Surrogate-model predictions

crystal & method & remark & result \\
\hline
cubic LaPd3(110) with a tetragonal WSi2(101) overlayer & ML-r2SCAN+rVV10 & - & interface separation energy 3.5 J/m² \\
Fm-3m ThN(111) on Fm-3m PtSn2(110) & ML-r2SCAN+rVV10 & - & interface separation energy 2.7 J/m² \\
tetragonal ZnCN2(100) with an orthorhombic BaI2(001) overlayer & ML-r2SCAN+rVV10 & - & interface separation energy 0.7 J/m² \\
triclinic Nb2Se9(001) with an antifluorite K2Te(110) overlayer & ML-r2SCAN+rVV10 & - & interface separation energy 0.4 J/m² \\
orthorhombic AlO2H(100) with a TiO2(110) (P42/mnm) overlayer & ML-r2SCAN+rVV10 & - & interface separation energy 0.4 J/m² \\
cubic NaF(100) with a GaSe(0001) (P63/mmc) overlayer & ML-r2SCAN+rVV10 & - & interface separation energy 0.2 J/m² \\
cubic TaN(100) with a tetragonal Mn3Ga(001) overlayer & ML-r2SCAN+rVV10 & - & interface separation energy 2.7 J/m² \\
orthorhombic Ag2SO4(011) with an orthorhombic CaSnO3(100) overlayer & ML-r2SCAN+rVV10 & - & interface separation energy 1.1 J/m² \\
tetragonal Pt2Si(101) with a hexagonal Sc5Ge3(0001) overlayer & ML-r2SCAN+rVV10 & - & interface separation energy 3.3 J/m² \\
Fm-3m InTe(100) on Pm-3m CuAu3(100) & ML-r2SCAN+rVV10 & - & interface separation energy 1.5 J/m² \\
cubic Cu3TaSe4(110) with a cubic CdS(110) overlayer & ML-r2SCAN+rVV10 & - & interface separation energy 0.7 J/m² \\
Sr(111)/aluminium diboride-structured ScB2(10−11) interface & ML-r2SCAN+rVV10 & this method has passed no lab check, and failed one on pairs that react & work of interfacial separation per unit area 1.6 J/m² \\
Zn(0001) on ScN(001) (rock salt structure) & ML-r2SCAN+rVV10 & this method failed its lab check & work of interfacial separation per unit area 1.1 J/m² \\
Pm-3m PrCd(100) on Fd-3m YPt2(111) & ML-r2SCAN+rVV10 & - & interface separation energy 3.2 J/m² \\
orthorhombic Ti3B4(001) with a tetragonal Ta3B2(110) overlayer & ML-r2SCAN+rVV10 & - & interface separation energy 4.3 J/m² \\
rhombohedral RbPrSe2(0001) with a cubic CoSi2(111) overlayer & ML-r2SCAN+rVV10 & this method failed a lab check: work of separation & interface separation energy 0.4 J/m² \\
cubic InSb(111)A with a cubic ScB12(111) overlayer & ML-r2SCAN+rVV10 & this method failed a lab check: work of separation & interface separation energy 1.8 J/m² \\
hexagonal Tc(10-10) with a rhombohedral Ti5Al2C3(0001) overlayer & ML-r2SCAN+rVV10 & - & interface separation energy 5.2 J/m² \\
TiN(001)/ruthenium diboride-structured OsB2(210) interface & ML-r2SCAN+rVV10 & this method has passed no lab check, and failed one on pairs that react & work of interfacial separation per unit area 1.7 J/m² \\
rhombohedral Sr3P2O8(0001) with a face-centered cubic Pt(100) overlayer & ML-r2SCAN+rVV10 & this method failed a lab check: work of separation & interface separation energy 0.6 J/m² \\
cubic YH2(111) with a B1 HoS(100) overlayer & ML-r2SCAN+rVV10 & - & interface separation energy 0.9 J/m² \\
AgMg(110)/C(110) (diamond type) interface & ML-r2SCAN+rVV10 & this method failed its lab check & work of interfacial separation per unit area 2.3 J/m² \\
cubic CdTe(111)B with a Cu3Au-type VIr3(111) overlayer & ML-r2SCAN+rVV10 & this method failed a lab check: work of separation & interface separation energy 1.9 J/m² \\
cubic Fe(110) with a tetragonal Co2B(110) overlayer & ML-r2SCAN+rVV10 & - & interface separation energy 4.8 J/m² \\
tetragonal FeNi(001) with a C15 PrPt2(110) overlayer & ML-r2SCAN+rVV10 & - & interface separation energy 3.3 J/m² \\
Im-3m Cs(100) on P-4m2 InGaSb2(100) [zincblende (110)] & ML-r2SCAN+rVV10 & this method failed a lab check: work of separation & interface separation energy 0.9 J/m² \\
trigonal Ni2In3(01-11) with an orthorhombic WTe2(001) overlayer & ML-r2SCAN+rVV10 & - & interface separation energy 0.7 J/m² \\
rhombohedral Bi(0001) with a monoclinic Ni3Sn4(001) overlayer & ML-r2SCAN+rVV10 & - & interface separation energy 0.9 J/m² \\
tetragonal AgGaS2(101) with a face-centered cubic Al(100) overlayer & ML-r2SCAN+rVV10 & this method failed a lab check: work of separation & interface separation energy 1.4 J/m² \\
R-3m RbDyO2(10-14) on Pnma YF3(101) & ML-r2SCAN+rVV10 & - & interface separation energy 0.9 J/m² \\
F-43m NiMnSb(100) on I-43d Y2C3(100) & ML-r2SCAN+rVV10 & - & interface separation energy 2.4 J/m² \\
orthorhombic Ir3Si4(100) with a L12-ordered CuAu3(100) overlayer & ML-r2SCAN+rVV10 & - & interface separation energy 3 J/m² \\